To the reader: each result here is what a machine-learned model estimates the named functional would give, not a calculation or measurement. Some random noise has been added.

Evaluating the work of adhesion (energy per area to part the interface into relaxed surfaces, leaving the impurity where the energy is lower) for Bi(0001) deposited over 10.0 atoms of H per square nanometre on Mo-terminated SrMoO3(001) (cubic perovskite type) (remark: not checked against measurements) with estimated r²SCAN gives about 0.1 J/m².
For Cu3Au(111) deposited over a sheet density of 1.4e15 Ti atoms per cm² on Ni2Si(101) (Co2Si type) (remark: not checked against measurements), we find the estimated r²SCAN relaxed separation work (lower of the values for leaving the impurity on the film or on the substrate) to be about 3.19 J/m².
The work of separation (relaxed separated slabs minus the joined interface, per unit area, with the impurity on its preferred side) that estimated r²SCAN assigns to the Al(111)/Li2O(111) (antifluorite type) interface with 6.3e14 atoms/cm² of O (remark: not checked against measurements) is 0.6 J/m².
The relaxed work of separation (cost per unit area of detaching the film, with the impurity on the more favourable face) obtained with estimated r²SCAN+rVV10 for W(110) on HfC(001) (rock salt type) with 3.5 N atoms per square nanometre where the two meet (remark: this method has passed no lab check, and failed one on pairs that react) is 3.0 J/m².
For the NiAl(110)/Ti-terminated TiB2(0001) (aluminium diboride type) stack with B impurities at 3.4e14 cm⁻² between the layers (remark: this method has passed no lab check, and failed one on pairs that react), estimated r²SCAN+rVV10 gives the relaxed separation energy per unit area as 4.1 J/m².
The value we adopt for the estimated r²SCAN+rVV10 film-substrate work of separation (including relaxation, with the impurity remaining on the surface where it is more stable) of the Ni(001)/ZrO2(100) (polar orthorhombic hafnia structure) stack with Cr at 0.78 monolayer coverage between the layers (remark: this method failed a lab check: a work of adhesion's change between two substrates) is 3.2 J/m².
The entry for an overlayer of Ag(111) on Ru-terminated RuSi(111) (caesium chloride type) with 2/3 ML of F at the buried interface (remark: not checked against measurements) records the estimated r²SCAN relaxed separation work (lower of the values for leaving the impurity on the film or on the substrate) as about 0.8 J/m².
The entry for the interface between La(111) and Al-terminated Ti3AlC2(0001) (312 MAX type) containing 3.8 atoms of Mg per square nanometre (remark: not checked against measurements) records the estimated r²SCAN relaxed work of separation (cost per unit area of detaching the film, with the impurity on the more favourable face) as about 1.9 J/m².
For a system consisting of Pt(111) deposited over a sheet density of 1.0e15 S atoms per cm² on LaInO3(001) (orthorhombic perovskite type) (remark: not checked against measurements), the estimated r²SCAN interfacial work of separation is about 0.3 J/m².
This section concerns TiN(001) bonded to VB(111) (CrB type) with 3.8 N atoms per square nanometre in between (remark: not checked against measurements), whose work of separation (relaxed separated slabs minus the joined interface, per unit area, with the impurity on its preferred side) in estimated r²SCAN is 0.8 J/m².
Applied to Cu(001)/CoSi(110) (FeSi type) with 12.9 atoms/nm² of Mn between film and substrate (remark: not checked against measurements), estimated r²SCAN gives the relaxed adhesion energy (work per area to split the interface, minimized over which surface keeps the impurity) as 3.3 J/m².
For reference, the estimated r²SCAN+rVV10 interfacial work of separation for the Au(001)/CoSi(110) (FeSi type) junction incorporating 9.8 atoms of O per square nanometre (remark: this method has passed no lab check, and failed one on pairs that react) is 0.6 J/m².
Going by estimated r²SCAN+rVV10, the relaxed separation work (lower of the values for leaving the impurity on the film or on the substrate) for a film of NiAl(110) on B-terminated ZrB2(0001) (aluminium diboride type) with a sheet density of 1.4e15 Cl atoms per cm² at the interface (remark: this method has passed no lab check, and failed one on pairs that react) should be 1.9 J/m².
For a system consisting of Rh(111) in contact with ZnO(10-10) (wurtzite type) across an interface containing 0.19 ML of N (remark: this method failed a lab check: a work of adhesion's change between two substrates), the estimated r²SCAN+rVV10 relaxed film-substrate work of separation is about 1.56 J/m².
What does estimated r²SCAN+rVV10 give for the work of separation after relaxation of the RuAl(110)-on-Hf-terminated SrHfO3(101) (orthorhombic perovskite type) interface carrying Cl at an areal density of 9.8 nm^-2 (remark: this method failed a lab check: a work of adhesion's change between two substrates)? 0.6 J/m².
In estimated r²SCAN+rVV10, the separation energy per unit area (after relaxation, impurity kept on the side that minimizes the energy) associated with Mo(110) on V-terminated SrVO3(001) (cubic perovskite type) with a sheet density of 9.1e14 S atoms per cm² trapped beneath the film (remark: this method has passed no lab check, and failed one on pairs that react) is 0.6 J/m².
Evaluating the interfacial work of separation for the Ni(111)/Y2O3(110) (bixbyite type) interface with C at 6.3 atoms per nm² (remark: not checked against measurements) with estimated r²SCAN gives 1.3 J/m².
The relaxed separation energy per unit area for Nb(110) deposited over an amount of H equivalent to 1.00 ML on CaF2(111) (fluorite type) (remark: not checked against measurements), according to estimated r²SCAN, is 0.2 J/m².
